# A fitted model's guesses for possibly hypothetical materials

ML-r2SCAN+rVV10 with HSE06 band edges run on Sb(01-12) contact to ML phosphorene (remark: this method failed a lab check) finished: electron barrier height = 0.50 eV
ML-r2SCAN meta-GGA run on AgLiIn2S4 (102) [I-42m], from the bulk band edges finished: ionization potential = 6.08 eV